compound & functional & γ_int [J/m^2] \\
\hline
RhSn on InGaP2(001) & ML-DFT (r2SCAN) & 0.76 \\
PdSb on CdS(000-1) & ML-DFT (r2SCAN) & 0.74 \\
Nb3Pt on a GaN(0001) substrate & ML-DFT (r2SCAN) & 0.96 \\
NbIr on a BAs(110) substrate & ML-DFT (r2SCAN) & 1.25 \\